Estimates from a network trained on simulations (not first-principles results):

Within ML-r2SCAN+rVV10, melt-quenched amorphous GeO2-ZrO2-ZnO-Bi2O3 (molar ratio 60.8:24.7:11.3:3.1) (remark: a learned potential made the glass) is found to have a bond length (mean) of 1.941 angstrom.